## ZnRh5Al4 intermetallic in P4/mmm, no. 123
ML-r2SCAN results
interband contribution to ε2 at 1 eV: 26.3